HgS3 (space group R-3m) / ML-r2SCAN+rVV10 / cohesive energy: 2.41 eV/atom
Al6Pd16S2SeSn8 (space group P4/mmm) / ML-r²SCAN / cohesive energy: 4.26 eV/atom
YGaAlN3 (space group Cc) / ML-r²SCAN / cohesive energy: 5.46 eV/atom
Cs2CeYS4 (space group R3m) / ML-r2SCAN+rVV10 / cohesive energy: 4.98 eV/atom
Ca3GeTe4 (space group R-3m) / ML-r²SCAN / cohesive energy: 3.82 eV/atom
MgLaCo2 (space group P4/mmm) / ML-r²SCAN / cohesive energy: 3.64 eV/atom
BaCa2PRuSiSn5 (space group Amm2) / ML-r²SCAN / cohesive energy: 3.85 eV/atom
LiNSb (space group Pmma) / ML-r2SCAN+rVV10 / cohesive energy: 3.40 eV/atom
Ca2Ti3Zn2Ge6W (space group C2/m) / ML-r²SCAN / cohesive energy: 4.17 eV/atom
Sr3P9Zn2 (space group Immm) / ML-r²SCAN / cohesive energy: 3.45 eV/atom
CuFeMnSe3 (space group P21/m) / ML-r2SCAN+rVV10 / cohesive energy: 3.93 eV/atom
Al2In2BiSbTe6 (space group P3m1) / ML-r2SCAN+rVV10 / cohesive energy: 3.12 eV/atom
In8Ag3Pd4Au21 (space group C2/m) / ML-r²SCAN / cohesive energy: 3.39 eV/atom
Cr3GaIr6Zn2 (space group C2) / ML-r²SCAN / cohesive energy: 5.18 eV/atom
Be3Ti (space group R-3m) / ML-r²SCAN / cohesive energy: 4.21 eV/atom
TaNbTiMo (space group P4mm) / ML-r²SCAN / cohesive energy: 6.27 eV/atom
La2O7Zr2 pyrochlore / ML-r²SCAN / cohesive energy: 7.41 eV/atom
BaO4In6 (space group P-6m2) / ML-r²SCAN / cohesive energy: 3.83 eV/atom
In2ZrNb2Te6 (space group P4/m) / ML-r2SCAN+rVV10 / cohesive energy: 4.16 eV/atom
Ga4Mg3Ni7 (space group C2/m) / ML-r²SCAN / cohesive energy: 3.82 eV/atom
AlMgSbTe (space group P-1) / ML-r2SCAN+rVV10 / cohesive energy: 3.22 eV/atom
La3Ge4Ni4 (space group C2/m) / ML-r²SCAN / cohesive energy: 4.91 eV/atom
Ir3La8STe4 (space group R-3m) / ML-r2SCAN+rVV10 / cohesive energy: 5.88 eV/atom
Bi4NiSb2Se7Zr (space group Pmn21) / ML-r2SCAN+rVV10 / cohesive energy: 3.58 eV/atom
Ir16Mn5Mo4Ti15 (space group P4) / ML-r²SCAN / cohesive energy: 6.31 eV/atom
Ga2SiS5 (space group R-3m) / ML-r2SCAN+rVV10 / cohesive energy: 3.92 eV/atom
Ag4Cu2O9Pt3 (space group Cmc21) / ML-r²SCAN / cohesive energy: 3.95 eV/atom
Be3Sb2Te11Tl3Y (space group P31) / ML-r2SCAN+rVV10 / cohesive energy: 3.25 eV/atom
GaLa5Pd2 (space group I4/mcm) / ML-r²SCAN / cohesive energy: 4.44 eV/atom
B4Ni5 (space group P4/m) / ML-r²SCAN / cohesive energy: 5.57 eV/atom
Ag3Al3P4S3Se7 (space group P63/mmc) / ML-r²SCAN / cohesive energy: 3.45 eV/atom
Gd4La4O11 (space group Pbam) / ML-r²SCAN / cohesive energy: 6.87 eV/atom